ML estimates for materials that may not exist.

When the Rh-Zn-Zr compound Rh₂ZnZr (space group Fm3̄m) is calculated with ML-DFT-r2SCAN, the electron-phonon resistivity at 300 K is 9.7 uOhm cm.
When the 6H-SiC(0001̄)/TaSi₂ interface is calculated with ML-r²SCAN with HSE06 band edges (remark: this method failed a lab check), the Ec − EF at the interface is 1.16 eV.
We ran ML-r²SCAN+rVV10 with HSE06 band edges on the IrO₂(110) [P4₂/mnm]/BaMg₂P₂(0001) [P3̄m1] interface (remark: this method failed a lab check) and found that its Ec − EF at the interface is 0.90 eV.
When the (311) surface of Co-Ni-Mg compound Co₂₄NiMg₂₃ (space group Cmmm) is calculated with ML-DFT-r2SCAN, the adsorption energy E_ads of S at the r2SCAN level is -2.81 eV.
We ran ML-DFT-r2SCAN on the (01-12) surface of YAg2BiRh4 (space group R-3m) and found that its surface energy σ is 1.31 J/m².
We ran ML-DFT-r2SCAN on the (20-21) surface of HfCr3C2 (space group P-3m1) and found that its surface energy σ is 2.20 J/m².
We ran ML-DFT-r2SCAN on Au and Fe on each other's sites in FeAu (space group P4/mmm) (charge: 0) and found that its antisite pair formation energy (nearby sites) is 0.27 eV.
When Ge₂₄Sb₃₂Te₂₄Se₂₀ glass is calculated with ML-r²SCAN+rVV10 (remark: a learned potential made the glass), the Young's modulus (Y) is 26.1 GPa.
When a CdS(100) [F4̄3m]/InN(101̄0) [P6₃mc] stack, coincidence cell 2 is calculated with ML-r²SCAN+rVV10 (remark: this method failed a lab check), the ideal work of separation is 1.37 J/m².
We ran ML-r²SCAN+rVV10 with HSE06 band edges on the interface between Pd(111) and zinc blende-structured BAs(110) and found that its Ec − EF at the interface is 1.55 eV.
When Ho2AlGe2 (space group Immm) is calculated with ML-DFT-r2SCAN, the G is 57 GPa.
We ran ML-DFT-r2SCAN on La2Al5Ga2Fe2Pd10 (space group I4/mmm) and found that its bulk modulus B is 128 GPa.